According to ML-DFT (r2SCAN), Ba3SrLi3Ca4Ag9 (space group Cmcm) has a R(650 nm) of 65.6 %. At the ML-r2SCAN+U level, YNiF5 (space group C2/c) shows a vibrational Helmholtz energy A_vib at 100 K of 46.7 meV per atom. According to ML-r2SCAN+rVV10 with HSE06 band edges, the point defect Ba_{Ca} in BaCa2Bi2 (space group P-3m1) (in the growth limit that most favours this defect) (remark: further charges may be stable) has an E_form at the VBM (q = 0) of 0.58 eV. According to ML-r2SCAN+rVV10, Na2P2Te3 (space group C2/m) has a predicted minimum direct band gap with spin-orbit coupling of 1.22 eV. According to ML-DFT (r2SCAN), AgTiVO6 (space group P-31c) has a predicted band gap including spin-orbit coupling of 0.33 eV. At the ML-DFT (r2SCAN) level, Y3Mg3Ir2Al (space group P-62m) shows a 33 component of the elastic stiffness tensor in Voigt notation of 109 GPa. According to ML-DFT (r2SCAN), Zr20Ge7IrC11 (space group P4/nmm) has a largest principal value of ω_p of 3.07 eV. At the ML-r2SCAN with HSE06 band edges level, the point defect Hf_{i} in HfP2O6 (space group P2_1) (in the growth limit that most favours this defect) (remark: further charges may be stable) shows an E_form at the VBM (q = -1) of 11.42 eV. According to ML-r2SCAN+SOC, Bi6SnNb2O16 (space group C2) has a SOC-induced spin-splitting parameter α (conduction band) of 0.2821 eV Å. According to ML-r2SCAN+rVV10, Ba4Sr2LaPb2Se3 (space group Cmcm) has a lowest plasmon excitation energy of 9.5 eV. At the ML-r2SCAN+rVV10 with HSE06 band edges level, tetragonal IrO2(100) on an orthorhombic Sb2S3(100) substrate (remark: this method failed a lab check) shows a p-type Schottky barrier height of 0.75 eV. According to ML-DFT (r2SCAN), Hf4TaIr5 (space group P4/mmm) has a product of resistivity and electron mean free path along the least favourable axis of 15.5 ×10⁻¹⁶ Ω m². At the ML-DFT (r2SCAN) level, a neutral N vacancy in La3ZrN4 (space group P6/mmm) shows a change in net magnetic moment per vacancy of -0.001 Bohr magnetons. At the ML-DFT (r2SCAN) level, Sc4BiS2 (space group Cmcm) shows an absorptive part of the interband relative permittivity at 2 eV of 12.1. At the ML-DFT (r2SCAN) level, Hf3Rh2IrGa3 (space group P-62m) shows a solar absorptance α_s (opaque) of 49.3 %. At the ML-DFT (r2SCAN) level, Mg2SnO4 (space group Fddd) (at 300 K) shows a lattice component of thermal diffusivity of 2.89 mm²/s. At the ML-r2SCAN+U shifted to the HSE06 gap level, Ba3Sr8CaCr4F32 (space group P-42_1m) shows an Abbe number of 84. At the ML-r2SCAN+rVV10 level, Cs3LaSe3 (space group Cc) shows a vibrational Helmholtz energy A_vib at 298 K of -83 meV per atom. According to ML-r2SCAN+U+rVV10, Cs2CuO2 (space group I4/mmm) has a m_h* (ab plane) of 7.4 m_0. According to ML-DFT (r2SCAN), LiSb2TeO6 (space group P2_1/c) has a 13 component of the elastic stiffness tensor in Voigt notation of 24 GPa. At the ML-DFT (r2SCAN) level, Zr2Si9Te (space group P4/mmm) shows a real part of the dielectric function at 633 nm of 3.9. According to ML-DFT (r2SCAN), BaSr3Mg8 (space group P3m1) has a lowest bare plasma energy over all polarisations of 2.84 eV. According to ML-r2SCAN+rVV10 shifted to the HSE06 gap, B8F20Ga2O2 (space group P-1) has a predicted energy difference ΔE (absorption onset minus band gap) of 0.113 eV. At the ML-DFT (r2SCAN) level, Dy3Rh4Ge4 (space group Immm) shows a 66 component of the elastic stiffness tensor in Voigt notation of 78.7 GPa.